Estimated by a model fitted to DFT

With surrogate r²SCAN+rVV10, we obtain for hexagonal Nb5N6(10-12) on a loellingite FeAs2(010) substrate (remark: this method failed a lab check: work of separation) an interface separation energy of 1.85 J/m^2. Calculations on orthorhombic PtGe2(101) on a rhombohedral NaScO2(10-14) substrate with surrogate r²SCAN+rVV10 (remark: this method failed a lab check: work of separation) yield an interface separation energy of 0.89 J/m^2. With surrogate r²SCAN+rVV10, we obtain for cubic ScAl3(110) on a cubic FeCo(110) substrate an interface separation energy of 3.65 J/m^2. Calculations on cubic Co2MnSi(110) on a rhombohedral LaAlO3(11-20) substrate with surrogate r²SCAN+rVV10 (remark: this method failed a lab check: work of separation) yield an interface separation energy of 1.36 J/m^2. Calculations on tetragonal MoSi2(001) on a P-AuBr(001) substrate with surrogate r²SCAN+rVV10 (remark: this method failed a lab check: work of separation) yield an interface separation energy of 0.53 J/m^2. With surrogate r²SCAN+rVV10, we obtain for pyrochlore La2Zr2O7(110) on a rhombohedral Bi2Se3(0001) substrate an interface separation energy of 0.27 J/m^2. Calculations on orthorhombic BiF3(100) on a tetragonal GeO2(100) substrate with surrogate r²SCAN+rVV10 yield an interface separation energy of 0.83 J/m^2. With surrogate r²SCAN+rVV10, we obtain for rhombohedral CuAlO2(01-12) on a tetragonal Ga2Te5(121) substrate an interface separation energy of 0.54 J/m^2. With surrogate r²SCAN+rVV10, we obtain for fcc Cu(111) on a cubic ScNiSb(110) substrate (remark: this method failed a lab check: work of separation) an interface separation energy of 2.46 J/m^2. With surrogate r²SCAN+rVV10, we obtain for the YB2(10−11)–Ir(001) interface (remark: this method has passed no lab check, and failed one on pairs that react) a work of interfacial separation per unit area of 4.47 J/m^2. Calculations on D03 LaMg3(100) on a fcc Rh(110) substrate with surrogate r²SCAN+rVV10 yield an interface separation energy of 4.18 J/m^2. Calculations on the YF3(111)–Sb(0001) interface with surrogate r²SCAN+rVV10 (remark: this method failed a lab check: a work of adhesion's change between two substrates) yield a work of interfacial separation per unit area of 0.28 J/m^2. With surrogate r²SCAN+rVV10, we obtain for cubic SrHg(100) on a fluorite-type PtIn2(111) substrate an interface separation energy of 1.74 J/m^2. With surrogate r²SCAN+rVV10, we obtain for CsCl-type PrHg(111) on a L12 ScRh3(110) substrate an interface separation energy of 3.54 J/m^2. Calculations on orthorhombic Ba2ZnAs2(010) on a hexagonal CrSi2(10-10) substrate with surrogate r²SCAN+rVV10 yield an interface separation energy of 1.3 J/m^2. Calculations on fcc Cu(100) on a tetragonal ZrAl3(101) substrate with surrogate r²SCAN+rVV10 yield an interface separation energy of 3.2 J/m^2. Calculations on Fm-3m NdTe(100) on Fm-3m La(100) with surrogate r²SCAN+rVV10 yield an interface separation energy of 1.32 J/m^2. With surrogate r²SCAN+rVV10, we obtain for P42/mnm RuO2(110) on Fm-3m Th(111) an interface separation energy of 5.23 J/m^2. Calculations on orthorhombic Ni2Ge(001) on a half-Heusler HoNiSb(110) substrate with surrogate r²SCAN+rVV10 (remark: this method failed a lab check: work of separation) yield an interface separation energy of 2.8 J/m^2. With surrogate r²SCAN+rVV10, we obtain for Pbcn Mo2C(101) on Im-3m Fe(110) an interface separation energy of 4.23 J/m^2. Calculations on hexagonal Ti(10-11) on a FeB-type ZrGe(001) substrate with surrogate r²SCAN+rVV10 yield an interface separation energy of 3.46 J/m^2. Calculations on cubic PtAl(100) on a rock-salt InTe(100) substrate with surrogate r²SCAN+rVV10 yield an interface separation energy of 1.23 J/m^2. Calculations on cubic Nb3Sn(111) on a monoclinic PbTi3O7(101) substrate with surrogate r²SCAN+rVV10 (remark: this method failed a lab check: work of separation) yield an interface separation energy of 1.89 J/m^2. Calculations on trigonal Ti3O(0001) on a cubic PdCu3(100) substrate with surrogate r²SCAN+rVV10 yield an interface separation energy of 4.82 J/m^2.